Surrogate-model predictions

Task: estimate the estimated HSE06 result for a F_i interstitial beside rhenium replacing a titanium atom in anatase TiO2 (remark: shallow levels aren't counted).
Answer: transition level above valence band (+2/+1) 2.7 eV

Task: estimate the ML-HSE06 result for Be on Hf's site next to Sc on Hf's site in monoclinic HfO2 (remark: shallow levels aren't counted).
Answer: -1/-3 thermodynamic level (from VBM) 1.81 eV

Q: What does surrogate r2SCAN give for interstitial As diffusion in Al2O3 (C2/m) (θ-phase, charge +1)?
A: The rate-limiting migration barrier is 0.45 eV.

Task: estimate the estimated HSE06 result for a complex of an arsenic atom occupying a lanthanum site and magnesium in place of one aluminum atom in rhombohedral LaAlO3.
Answer: reaction energy gain for As_La(+2) + Mg_Al(+1) → As_La–Mg_Al(+3) 0.68 eV

Task: estimate the ML-predicted HSE06 result for F occupying one Si site with Sc at a site normally held by Si as its nearest neighbour in SiGe, ordered as zinc blende (the real alloy is random) (remark: shallow levels aren't counted).
Answer: (+2/+1) level measured from the valence band maximum 0.26 eV

Task: estimate the ML-HSE06 result for a S_O substitution paired with a silicon atom occupying a hafnium site in HfZrO4 (Pc) (an ordered alloy).
Answer: charge-conserving binding energy for S_O(+2) + Si_Hf(0) → S_O–Si_Hf(+2) 2.07 eV

Task: estimate the ML-estimated HSE06 result for the Ge_Mo-Mn_i complex in 2H-MoS2 (P63/mmc) (remark: shallow levels aren't counted).
Answer: ε(+1/0) above the valence band maximum 0.09 eV

Q: What does ML-HSE06 give for one O atom in an interstitial position as a nearest neighbour of substitutional Mg on the Ga site in wurtzite GaN?
A: The binding energy (positive if they attract) (Fermi level at the conduction band's bottom) is -0.62 eV.